Machine-learning estimates, not calculations

{"formula": "Cr3C(001) [Pnma]/NbB2(11-20) [P6/mmm] stack", "xc": "ML-estimated r²SCAN+rVV10", "W_sep [J/m²]": 5.86}
{"formula": "NiSb(10-11) [P63/mmc]/Na(100) [Im-3m] stack", "xc": "ML-estimated r²SCAN+rVV10", "W_sep [J/m²]": 1.25}
{"formula": "ThN(110) [Fm-3m]/LaBi(100) [Fm-3m] stack", "xc": "ML-estimated r²SCAN+rVV10", "W_sep [J/m²]": 1.12}
{"formula": "TbZn(110) [Pm-3m]/RbLaS2(10-14) [R-3m] stack", "xc": "ML-estimated r²SCAN+rVV10", "remark": "this method failed a lab check: work of separation", "W_sep [J/m²]": 1}
{"formula": "BaZnOS(010) [Cmcm]/Ba2MgWO6(100) [Fm-3m] stack", "xc": "ML-estimated r²SCAN+rVV10", "W_sep [J/m²]": 0.7}
{"formula": "P6/mmm YSi2(10-10) on I4/mcm Zr2Ni(101)", "xc": "ML-estimated r²SCAN+rVV10", "W_sep [J/m²]": 3.53}
{"formula": "Pm-3m RuAl(110) on P63mc CdBr2(0001) [4H polytype]", "xc": "ML-estimated r²SCAN+rVV10", "remark": "this method failed a lab check: work of separation", "W_sep [J/m²]": 0.4}
{"formula": "Y2C3(100) [I-43d]/AgBr(100) [Fm-3m] stack", "xc": "ML-estimated r²SCAN+rVV10", "remark": "this method failed a lab check: work of separation", "W_sep [J/m²]": 1.53}
{"formula": "LaRh2(100) [Fd-3m]/Ni(100) [Fm-3m] stack", "xc": "ML-estimated r²SCAN+rVV10", "W_sep [J/m²]": 3.54}
{"formula": "ZrTe2(0001) [P-3m1]/Ti3InN(100) [Pm-3m] stack", "xc": "ML-estimated r²SCAN+rVV10", "W_sep [J/m²]": 1.17}
{"formula": "ScBO3(10-14) [R-3c]/MgWO4(110) [P2/c] stack", "xc": "ML-estimated r²SCAN+rVV10", "W_sep [J/m²]": 1.68}
{"formula": "F-43m ZnSe(110) on R-3m NaLuS2(0001)", "xc": "ML-estimated r²SCAN+rVV10", "W_sep [J/m²]": 0.24}
{"formula": "MnAl(001) [P4/mmm]/RbHgF3(100) [Pm-3m] stack", "xc": "ML-estimated r²SCAN+rVV10", "remark": "this method failed a lab check: work of separation", "W_sep [J/m²]": 3.47}
{"formula": "RbDyS2(0001) [R-3m]/K2S3(110) [Cmc21] stack", "xc": "ML-estimated r²SCAN+rVV10", "W_sep [J/m²]": 0.51}
{"formula": "Pd(110) [Fm-3m]/Hf3Al3C5(0001) [P63/mmc] stack", "xc": "ML-estimated r²SCAN+rVV10", "W_sep [J/m²]": 4.57}
{"formula": "Y-terminated YB2(11−21)–Cr(110) interface", "xc": "ML-estimated r²SCAN+rVV10", "remark": "this method has passed no lab check, and failed one on pairs that react", "W_sep [J/m²]": 2.36}
{"formula": "Ni3P(110) [I-4]/LuNiSb(100) [F-43m] stack", "xc": "ML-estimated r²SCAN+rVV10", "remark": "this method failed a lab check: work of separation", "W_sep [J/m²]": 2.47}
{"formula": "SrMoO4(001)–TiAl(101) interface", "xc": "ML-estimated r²SCAN+rVV10", "remark": "this method failed a lab check: a work of adhesion's change between two substrates", "W_sep [J/m²]": 1.39}
{"formula": "TaB2(10-12) [P6/mmm]/InGaSb2(001) [P-4m2] [zincblende (100)] stack", "xc": "ML-estimated r²SCAN+rVV10", "remark": "this method failed a lab check: work of separation", "W_sep [J/m²]": 2.32}
{"formula": "Pa(110) [I4/mmm]/La4Ti3O12(0001) [R-3] stack", "xc": "ML-estimated r²SCAN+rVV10", "remark": "this method failed a lab check: work of separation", "W_sep [J/m²]": 2.83}
{"formula": "I41/a BaWO4(112) on I-4 ZnAl2Se4(100)", "xc": "ML-estimated r²SCAN+rVV10", "W_sep [J/m²]": 0.43}
{"formula": "Zr2Si(101) [I4/mcm]/ZrN(100) [Fm-3m] stack", "xc": "ML-estimated r²SCAN+rVV10", "W_sep [J/m²]": 2.65}
{"formula": "Na3P(10-10) [P63/mmc]/Fe2O3(0001) [R-3c] stack", "xc": "ML-estimated r²SCAN+rVV10", "W_sep [J/m²]": 2.25}
{"formula": "LaSe(100) [Fm-3m]/ZnGa2O4(100) [Fd-3m] stack", "xc": "ML-estimated r²SCAN+rVV10", "remark": "this method failed a lab check: work of separation", "W_sep [J/m²]": 2.83}
{"formula": "YH2(110) [Fm-3m]/SrTl(111) [Pm-3m] stack", "xc": "ML-estimated r²SCAN+rVV10", "W_sep [J/m²]": 1.5}
{"formula": "Be(0001) on LiGaO2(010) (β-NaFeO2 structure)", "xc": "ML-estimated r²SCAN+rVV10", "remark": "this method failed a lab check: a work of adhesion's change between two substrates", "W_sep [J/m²]": 1.61}
{"formula": "B-terminated AlB2(0001)–W(110) interface", "xc": "ML-estimated r²SCAN+rVV10", "remark": "this method has passed no lab check, and failed one on pairs that react", "W_sep [J/m²]": 5.14}
{"formula": "Cmcm Y3Ge4(001) on Fm-3m Rh(100)", "xc": "ML-estimated r²SCAN+rVV10", "W_sep [J/m²]": 4.02}
{"formula": "IrO2(101) [P42/mnm]/GeTe(11-20) [R3m] stack", "xc": "ML-estimated r²SCAN+rVV10", "remark": "this method failed a lab check: work of separation", "W_sep [J/m²]": 1.67}
{"formula": "Pt3Ge2(101) [Pnma]/La3TaO7(110) [Cmcm] stack", "xc": "ML-estimated r²SCAN+rVV10", "remark": "this method failed a lab check: work of separation", "W_sep [J/m²]": 1.25}
{"formula": "SrF2(110) [Fm-3m]/KSmS2(10-14) [R-3m] stack", "xc": "ML-estimated r²SCAN+rVV10", "W_sep [J/m²]": 0.79}
{"formula": "Fm-3m CoSi2(111) on P-3m1 SiTe2(10-10)", "xc": "ML-estimated r²SCAN+rVV10", "W_sep [J/m²]": 1.34}